Estimated by a model fitted to DFT

compound  functional  remark  interface separation energy [J m-2]
monoclinic niobium ditelluride (20-1) on tetragonal CdZnTe2(100) [zincblende (110)]  ML-r2SCAN+rVV10  this method failed a lab check: work of separation  0.24